amorphous Te-As-Ge (37 at.% As and 25 at.% Ge, balance Te) by ML-r²SCAN+rVV10 (remark: a learned potential made the glass) → Young's modulus 25.5 GPa
amorphous Zn34Se66 by ML-r²SCAN+rVV10 (remark: a learned potential made the glass) → Young's modulus 27.7 GPa